* monoclinic SrCa₅N₄ (C2/m, monoclinic): ML-r2SCAN + spin-orbit coupling valence spin splitting 0.00 meV